# ML estimates for materials that may not exist (not calculations)

monoclinic YIn₃O₆ (#14)
functional: an ML model of an optimally tuned hybrid with spin-orbit coupling
predicted band gap: 3.91 eV